Throughout this document, values are a machine-learned model's estimates of what the named functional would produce, not calculations or measurements. Some random noise has been added.

At the estimated DFT (r2SCAN) level, the dopant segregation energy (best interface site relative to the semiconductor interior, negative if the interface is preferred) for S on the Si sublattice at the K/Si(100) interface (remark: an idealized interface) is about -2.41 eV.
Next is the W(110)/LaAlO3(11-20) interface with 9.9 N atoms per square nanometre (remark: not checked against measurements), where estimated DFT (r2SCAN) puts the relaxed separation energy per unit area at 0.6 J/m^2.
The entry for W(110) in contact with NaF(001) across an interface containing 4.8e14 atoms/cm² of Al (remark: not checked against measurements) records the estimated DFT (r2SCAN) work of separation (relaxed separated slabs minus the joined interface, per unit area, with the impurity on its preferred side) as about 0.6 J/m^2.
At the estimated hybrid DFT (HSE06) level, the binding energy (separated minus paired, all defects neutral) for an extra Cu atom on the monolayer as a nearest neighbour of a single Nb adatom in MoS2 monolayer is 1.93 eV.
Estimated hybrid DFT (HSE06) | a C–La defect pair (C_Ge–La_Ge) in Ge (germanium) | binding energy (positive if they attract) (between neutral defects) | 1.5 eV
For a defect pair of a W interstitial and substitutional Bi on the Se site in 2H-tungsten diselenide (P6_3/mmc), we find the estimated hybrid DFT (HSE06) Eb (positive if bound) for neutral defects to be about 1.1 eV.
Based on estimated hybrid DFT (HSE06), the binding energy (isolated defects minus complex) for neutral defects for a Co–Na defect pair (Co$_{\mathrm{Zr}}$–Na$_{\mathrm{i}}$) in monoclinic ordered Hf$_{0.5}$Zr$_{0.5}$O$_2$ (Pc, ordered alloy phase) is estimated at 5.7 eV.
[estimated hybrid DFT (HSE06)] The binding energy (positive if they attract) (between neutral defects) for a Li–P defect pair (Liᵢ–P(S)) in 2H-MoS₂ (P6₃/mmc, no. 194) is 1.41 eV.
For the pair binding energy (> 0 is attractive) for neutral defects for a pair made of a Si-on-Sr substitution and Pd at an interstitial site in tetragonal SrTiO<sub>3</sub>, the estimated hybrid DFT (HSE06) value is 3.6 eV.
System: Be(0001)/KBr(110) with Cl at 1/2 monolayer coverage between film and substrate (remark: not checked against measurements); functional: estimated DFT (r2SCAN); relaxed film-substrate work of separation: about 0.1 J/m^2.
The table lists the estimated hybrid DFT (HSE06) attachment energy (one extra neutral interstitial joining a neutral cluster, positive if bound) for the Zr_i defect trapped by a vacancy with four Sn on neighbouring lattice sites in Ge as about 1.8 eV.
As for Te substituting for Ge where Lu3Si5 meets Ge(110) (remark: an idealized interface), the dopant segregation energy (positive if the dopant prefers the semiconductor interior to every interface site) with estimated DFT (r2SCAN) comes out at -2.60 eV.
